Please note that all values here are machine-learned estimates of the indicated method's results, not actual calculations or measurements. Some random noise has been added.

For B-terminated aluminium diboride-type TaB2(0001) coated with Cu(001), with Cl at an areal density of 9.8 nm^-2 at the boundary (remark: not checked against measurements), ML-estimated DFT-r2SCAN gives the relaxed film-substrate work of separation as about 0.2 J/m².
What does ML-estimated DFT-r2SCAN give for the dopant segregation energy (best interface site relative to the semiconductor interior, negative if the interface is preferred) of an extra Sc atom between lattice sites located at the Si(100)/Ni5Ga3 boundary (remark: an idealized interface)? about -2.8 eV.
If ML-estimated r2SCAN+rVV10 is used for the Sn(100)/B-type pentoxide-type Ta2O5(100) junction incorporating S at a dose of 8.4e14 cm^-2 (remark: this method failed a lab check: a work of adhesion's change between two substrates), the resulting interfacial work of separation (both surfaces relaxed, impurity retained by the one that binds it more strongly) is 0.6 J/m².
ML-estimated DFT-r2SCAN | WC (WC type) on Si(111) with substitutional Se on the Si site at the interface (remark: an idealized interface) | segregation energy (best interface site versus semiconductor bulk, negative values favour pile-up) | -2.2 eV
